Rough figures, taken from calculations and perturbed at random

With approximate HSE06, we obtain for La on Hf's site next to interstitial H in monoclinic HfO2 (P21/c) (remark: the host may rearrange around La_Hf–H_i(+2)) a transition level above valence band (+2/+1) of -0.14 eV.